Surrogate-model predictions for known or invented materials

1. amorphous Sb43Sn37In20 oxide: ML-DFT-r2SCAN (remark: a learned potential made the glass) static dielectric constant 15